These calculated values have been blurred a little, so none is exact

gallium nitride GaN, F-Ca pair (Fᵢ–Ca_Ga) by approximate HSE (remark: Ca_Ga–F_i can rearrange into a lower defect; F_i can rearrange into a lower defect) -> binding energy (positive if they attract) (Ca_Ga(-1) + F_i(-1) → Ca_Ga–F_i(-2)) -0.22 eV
sapphire (Al₂O₃), Si-Ca pair (Si_Al–Ca_Al) by approximate HSE (remark: some electrons of Ca_Al–Si_Al(-4) may be the host's own; the host may rearrange around Ca_Al–Si_Al(-4); some electrons of Si_Al(-3) may be the host's own) -> binding energy (positive if they attract) (Ca_Al(-1) + Si_Al(-3) → Ca_Al–Si_Al(-4)) -0.59 eV